Task: estimate the ML-r2SCAN+rVV10 result for Pm-3m TiRu(110) on F-43m BN(110) (remark: this method failed a lab check).
Answer: work of separation 2.95 J/m²

Task: estimate the ML-r2SCAN+rVV10 result for single-layer MoSe2 contacted by Pd(100).
Answer: unrelaxed work of separation 1.46 J/m²

Task: estimate the ML-r2SCAN+rVV10 result for Au2SBr6 in No. 148.
Answer: estimated band gap 1.04 eV

Q: What does ML-DFT (r2SCAN) give for Sr2CuNi3O6 in Cmmm?
A: The mean linear thermal expansion at 300 K is 11.1 ppm/K.

Task: estimate the ML-r2SCAN+rVV10 result for single-layer SnS contacted by graphite.
Answer: unrelaxed work of separation 0.31 J/m²

Q: What does ML-r2SCAN with HSE06 band edges give for an Er atom occupying a Zn lattice site in ZnSiAsP in No. 24 (remark: further charges may be stable; 4f levels left out)?
A: The transition level above valence band (+1/0) is 1.69 eV.

Task: estimate the ML-DFT (r2SCAN) result for a Zr3Ta gate on HfO2 (remark: a learned potential made the glass; this method failed a lab check).
Answer: effective work function 3.53 eV

Q: What does ML-r2SCAN+rVV10 with HSE06 band edges give for Pm-3m LaMg(110) on a Pnma SrCaSn(100) substrate, coincidence cell 3 (remark: this method failed a lab check)?
A: The electron barrier is 0.11 eV.

Task: estimate the ML-DFT (r2SCAN) result for TiTaSi2P2 in No. 99.
Answer: shear modulus 115 GPa

Q: What does ML-r2SCAN+rVV10 give for WGeO5 in No. 87?
A: The estimated band gap is 3.06 eV.

Q: What does ML-DFT (r2SCAN) give for a Ru3Nb gate on ZrO2 (remark: a learned potential made the glass)?
A: The unrelaxed work of separation is 2.59 J/m².

Q: What does ML-r2SCAN+rVV10 give for F-43m AlP(110) on I4/mmm Mn2Au(001) (remark: this method failed a lab check)?
A: The work of separation is 1.90 J/m².

Task: estimate the ML-r2SCAN with hybrid band edges result for a single-layer WS2 channel with a La0.9Ba0.1O1.45 dielectric (remark: a learned potential made the glass; this method failed a lab check).
Answer: electron barrier 3.40 eV

Q: What does ML-r2SCAN+rVV10 with HSE06 band edges give for a film of Pnma LaAsTe(100) on P-4m2 Si3Ge(112) [diamond structure (110)]?
A: The valence offset (film less substrate) is 0.13 eV.

Task: estimate the ML-DFT (r2SCAN) result for the (310) surface of Pb2In3Br7 in Cmc21.
Answer: ionization energy 5.85 eV

Task: estimate the ML-DFT (r2SCAN) result for BaHo2PtO5 in Pnma.
Answer: shear modulus 60 GPa

Q: What does ML-r2SCAN+U give for Ca2ScMo5O12 in No. 140 (at 300 kelvin)?
A: The isotopically pure lattice thermal conductivity is 3.07 W/(m K).

Task: estimate the ML-DFT (r2SCAN) result for Cd2SiO4 in No. 111 (temperature: 300).
Answer: mean lattice thermal conductivity with one isotope of each element at 300 K by the Boltzmann equation in r2SCAN 4.3 W/(m K)

Q: What does ML-DFT (r2SCAN) give for amorphous In0.39Sn0.25Zn0.22Zr0.14O1.585 (remark: a learned potential made the glass)?
A: The static dielectric constant is 16.5.

Q: What does ML-DFT (r2SCAN) give for Co/U site exchange in CoUS3 in No. 62 (charge: 0)?
A: The energy to exchange two nearby atoms is 2.59 eV.

Q: What does ML-DFT (r2SCAN) give for a Ta2Ni/GaN(0001) Schottky junction?
A: The interface energy is 0.82 J/m².

Task: estimate the ML-r2SCAN+rVV10 result for F-43m ZnSe(110) on P4/nmm ThOS(001) (remark: this method failed a lab check).
Answer: work of separation 0.42 J/m²

Q: What does ML-r2SCAN+rVV10 give for single-layer MoSSe (Se side down) contacted by Sc(0001)?
A: The unrelaxed work of separation is 1.97 J/m².

Q: What does an ML model of a dielectric-dependent hybrid with spin–orbit coupling give for the interface of PbSnO3 with AgNbO3 on a (001) NdScO3 substrate (remark: this method failed a lab check)?
A: The hole barrier from the first layer into the second is -0.26 eV.